# Machine-learning estimates for known or invented materials (not first-principles results)

ML-r2SCAN+rVV10 predicts that Ir(111) on SrO-ended SrTiO3(001) (cubic perovskite structure) (remark: this method failed a lab check) has a work of separation of 0.9 J/m².

ML-r2SCAN+rVV10 predicts that V(110) on HfC(001) (rock salt structure) (remark: this method failed a lab check) has a work of separation of 3.6 J/m².

ML-r2SCAN+rVV10 predicts that the lead(001)/palladium monosilicide (111) interface (remark: this method failed a lab check) has a work of separation of 1.4 J/m².

ML-r2SCAN+rVV10 predicts that Rh(111) on MgTiO3(10−14) (ilmenite structure) (remark: this method failed a lab check) has a work of separation of 1.3 J/m².

ML-r2SCAN+rVV10 predicts that the aluminum(111)/Sr-terminated strontium molybdate(IV) (001) interface (remark: this method failed a lab check) has a work of separation of 1.1 J/m².

ML-r2SCAN+rVV10 predicts that the zirconium(0001)/TiSi-terminated pentatitanium trisilicide (10−11) interface (remark: this method failed a lab check) has a work of separation of 3.7 J/m².

ML-r2SCAN+rVV10 predicts that the tungsten(110)/C54-type titanium disilicide (001) interface (remark: this method failed a lab check) has a work of separation of 4.8 J/m².

ML-r2SCAN+rVV10 predicts that the titanium nitride (001)/hafnium silicate (101) interface (remark: this method failed a lab check) has a work of separation of 1.3 J/m².